ML estimates for real and hypothetical materials.

intermetallic YSc12Zr5 (No. 12) by ML-r2SCAN => ΔHf 0.1 eV atom⁻¹
amorphous S71Mg29 oxide by ML-r2SCAN (remark: a learned potential made the glass) => energy of formation (E_form) -2.3 eV atom⁻¹
largely disordered Ba3Ir on amorphous HfO2 by ML-r2SCAN (remark: a learned potential made the glass) => W_sep (unrelaxed) 2.6 J m-2
Cd0.75Mg0.25S0.5Se0.5/Ga0.1875Al0.8125As0.4375P0.5625, pseudomorphic on In0.625Al0.375As(001) by ML-HSE06+SOC (remark: this method failed a lab check) => valence band offset Ev(Cd0.75Mg0.25S0.5Se0.5) − Ev(Ga0.1875Al0.8125As0.4375P0.5625) -1.0 eV
potassium sodium gallium antimonide K2NaGaSb2 (No. 72) by ML-HSE06 => estimated bandgap 1.2 eV
K4Dy3CrTe2Se6 (No. 42), (100) face by ML-r2SCAN (remark: 4f levels left out) => ionization potential (IP) 4.2 eV
MgSiP2 (No. 122), (110) face, from the bulk band edges by ML-HSE06 => ionization potential (IP) 5.9 eV
Mn4AlSi4B7O24 (P-1) by ML-r2SCAN+U => electron effective mass m* 1.4 m_0
intermetallic CaRuBi (No. 129) by ML-r2SCAN => plasma frequency 2.9 eV
MnRh4CuIn2 (I-4m2) by ML-r2SCAN => shear modulus G 68 GPa
Fe(110)/monolayer PtSe2 contact by ML-r2SCAN+rVV10 => Wad (unrelaxed) 1.8 J m-2
crystalline BaZr on amorphous Al2O3 by ML-r2SCAN (remark: a learned potential made the glass; this method failed a lab check) => eWF 3.2 eV
Ta(110) coating on tugarinovite-structured MoO2(010) by ML-r2SCAN+rVV10 (remark: this method failed a lab check) => ideal work of separation 3.7 J m-2
Fr2Ag2TiSe4 (C222), Ag on Fr's site by ML-r2SCAN+rVV10 with HSE06 band edges (remark: further charges may be stable) => ε(0/+) − Ev 0.1 eV
amorphous W63B25Ni12 by ML-r2SCAN (remark: a learned potential made the glass) => formation energy relative to the pure elements 0.1 eV atom⁻¹
Cs3Y(PO4)2 (No. 4), vanadium substituting for yttrium, in the growth limit that most favours this defect by ML-r2SCAN with HSE06 band edges (remark: further charges may be stable) => ΔHf (EF = E_VBM + Eg/2) 0.1 eV